Approximate values: calculated results with some random noise added.

Approximate r²SCAN predicts the vacancy formation energy for Ti-vacancy-assisted migration of Ti-site Mn in hcp Ti (P6_3/mmc, #194) to be 1.90 eV.
The value we adopt for the approximate r²SCAN vacancy formation energy of Au-vacancy-assisted migration of Au-site Pt in fcc Au (Fm-3m, #225) is about 0.13 eV.
The value we adopt for the approximate r²SCAN vacancy formation energy of Ta-vacancy-assisted migration of Ta-site vanadium in bcc Ta (Im-3m, #229) is about 3.21 eV.
The table lists the approximate r²SCAN vacancy formation energy for Ag-vacancy-assisted migration of Ag-site Re in fcc Ag (Fm-3m, #225) (remark: The lowest form has the vacancy as far from the guest as the definition allows, so they may repel, and be kept together only by the definition) as 0.74 eV.
This section concerns Ag-vacancy-assisted migration of Ag-site Ga in fcc Ag (Fm-3m, #225), whose vacancy formation energy in approximate r²SCAN is about 1.09 eV.
Checked the approximate r²SCAN vacancy formation energy for Ag-vacancy-assisted migration of Ag-site vanadium in fcc Ag (Fm-3m, #225) and got about 0.89 eV.
Approximate r²SCAN predicts the vacancy formation energy for Ta migration by the vacancy mechanism in Au (Fm-3m, fcc, on Au's site, paired with a vacancy of Au) to be 0.0 eV.
Next is Nb-vacancy-assisted migration of Nb-site Mn in bcc Nb (Im-3m, #229), where approximate r²SCAN puts the vacancy formation energy at 2.75 eV.
The value we adopt for the approximate r²SCAN vacancy formation energy of Ta-vacancy-assisted migration of Ta-site Mo in bcc Ta (Im-3m, #229) is 3.5 eV.
Checked the approximate r²SCAN vacancy formation energy for Zr migration by the vacancy mechanism in Ta (Im-3m, bcc, on Ta's site, paired with a vacancy of Ta) and got 2.89 eV.
Going by approximate r²SCAN, the vacancy formation energy for Nb-vacancy-assisted migration of Nb-site Ta in bcc Nb (Im-3m, #229) should be 3.01 eV.
The vacancy formation energy that approximate r²SCAN assigns to Ta migration by the vacancy mechanism in Mo (Im-3m, bcc, on Mo's site, paired with a vacancy of Mo) is about 3.24 eV.
Note on Ti migration by the vacancy mechanism in Ta (Im-3m, bcc, on Ta's site, paired with a vacancy of Ta): vacancy formation energy with approximate r²SCAN is about 2.7 eV.
